A fitted model's guesses (not calculations).

Compound  Symmetry  Case  Functional  Result
WSi₂/ZnTe(110) Schottky junction  -  -  ML-DFT (r2SCAN)  γ_int 2.12 J/m^2
Sc2Rh3In  P321  (20-21) surface  ML-DFT (r2SCAN)  work function 3.93 eV